Machine-learning estimates, not calculations

zinc-blende SiGe (space group F-43m), O_Ge-Se_Si complex, an ordered alloy / estimated HSE06 (remark: shallow levels aren't counted) / (+1/0) level measured from the valence band maximum: 0.48 eV
4H-SiC (space group P63mc), O on C's site next to interstitial Cl / ML-estimated HSE06 / reaction energy gain for O_C(+2) + Cl_i(+1) → O_C–Cl_i(+3): -0.64 eV
tetragonal ZrO2, I_i [-1] / ML-predicted r2SCAN / kinetic barrier to long-range diffusion: 1.1 eV
Al2O3, Si interstitial [-2], corundum / ML-predicted HSE06 / long-range migration barrier: 1.82 eV
wurtzite AlN, Ge on the Al sublattice immediately neighbouring an interstitial Li atom / ML-HSE06 / binding energy of the +2 complex: -0.55 eV
Si2N2O (space group Cmc21), nearest-neighbor pair of interstitial Ni and Re at a Si site / ML-HSE06 (remark: shallow levels aren't counted) / (0/-1) level measured from the valence band maximum: 4.46 eV
ZnSe (space group F-43m), migration of interstitial lutetium, zinc-blende, charge +3 / ML-estimated HSE06 / rate-limiting migration barrier: 1.35 eV
bcc Mo, Zn_Mo–V_Mo pair / ML-predicted r2SCAN / rate-limiting migration barrier: 1.51 eV